Estimates, from a fitted model

# ML-estimated modulus of compression [GPa]; ML-estimated total thermal conductivity [W/(m K)]; ML-estimated formation enthalpy [eV per atom]; ML-estimated Debye temperature [kelvins]
Rh6S is 240, 26.3, -0.09, 382
Ca3MnCoSe6 is 49.2, 1.16, -1.4, 235
YPd4Si12 is 132, 10.3, -0.35, 378
Na0.98Ca0.032Mg0.02Al0.968Si2O6 is 136, 5.9, -3.2, 768
tetragonal NiBrF (No. 129) is 34.7, 4.38, -1.4, 241
BaGd2O4 is 106, 1.76, -3.6, 345
LiReS4 is 26.6, 3.61, -0.63, 228
V2H (divanadium hydride) is 175, 40.9, -0.13, 523
Ga0.8Ni0.05Co6.27W0.88 is 208, 17.0, -0.06, 428
Cs6SnS5 is 15.5, 0.51, -1.3, 130
Li4Cu24 is 113, 237, -0.04, 334
Si2H2Cu4O9 is 81, 3.76, -1.7, 435
Y5N4 is 137, 22.4, -1.7, 468
Cr6.95Re0.05C3 is 251, 7.9, -0.14, 669
CoP2S4 is 27.6, 3.77, -0.35, 260
EuTi2S is 72, 4.82, -1.1, 287
Co2MnSn0.84Sb0.16 is 164, 30.9, -0.18, 368
K2ZrGe3O9 is 70, 2.44, -2.4, 428
Rb2Cr2Sn2TeO8 is 72, 1.54, -2.0, 327
Tl4SeBr6 is 18.6, 0.316, -0.69, 111
ZrTiInN is 158, 19.4, -1.2, 434
KFeAs is 35.2, 4.98, -0.40, 242
PrEu3Zr2Cl3F14 is 52, 1.32, -3.9, 279
Na2IrO4 is 53, 3.30, -1.3, 331